{"compound": "interface between CuAl₂ and 4H-SiC(0001)", "method": "ML-r2SCAN", "areal energy density of the interface [J/m^2]": 1.6}
{"compound": "interface between PtZn and InAlAs₂(110)", "method": "ML-r2SCAN", "areal energy density of the interface [J/m^2]": 0.7}